# Approximate values from a learned model (not simulated directly)

ML-DFT-r2SCAN run on Sc2Al2In3Sn2Bi3 [R-3m] finished: interband ε2 (5 eV) = 5.40